Estimates for ideal, clean interfaces

P-3m1 Ag2F(01-11) on F-43m SiGe(110) | ML-estimated r²SCAN+rVV10 (remark: this method failed a lab check: work of separation) | work of separation 1.83 J m-2
hexagonal LiPd (0001)/Fe2P-type Pd2Si (11-21) interface | ML-estimated r²SCAN+rVV10 | work of separation 2.88 J m-2
D019 Ti3Al (0001)/cubic Ge (110) interface | ML-estimated r²SCAN+rVV10 (remark: this method failed a lab check: work of separation) | work of separation 3.08 J m-2
L12 TmIn3 (110)/ζ-Fe2N-type W2C (111) interface | ML-estimated r²SCAN+rVV10 | work of separation 3.29 J m-2
hexagonal close-packed Lu (10-10)/tetragonal Cu2WS4 (001) interface | ML-estimated r²SCAN+rVV10 (remark: this method failed a lab check: work of separation) | work of separation 2.3 J m-2
cubic Ba3SnO (100)/tetragonal Zr5Te4 (110) interface | ML-estimated r²SCAN+rVV10 | work of separation 1.12 J m-2
hexagonal Mo2GaC (0001)/D03 LaMg3 (111) interface | ML-estimated r²SCAN+rVV10 | work of separation 3.38 J m-2
orthorhombic K2PtS2 (001)/tetragonal RuIn3 (001) interface | ML-estimated r²SCAN+rVV10 | work of separation 0.78 J m-2
stannite-type Ag2ZnSnS4 (001)/ReO3-type ScF3 (100) interface | ML-estimated r²SCAN+rVV10 | work of separation 0.3 J m-2
Cu3Au-type HfIr3 (110)/orthorhombic P (010) interface | ML-estimated r²SCAN+rVV10 (remark: this method failed a lab check: work of separation) | work of separation 4.01 J m-2
Be (0001)/B-terminated CuAl2-type W2B (001) | ML-estimated r²SCAN+rVV10 (remark: this method has passed no lab check, and failed one on pairs that react) | work of separation 3.51 J m-2
cubic ScS (100)/monoclinic ScNbO4 (110) interface | ML-estimated r²SCAN+rVV10 (remark: this method failed a lab check: work of separation) | work of separation 0.81 J m-2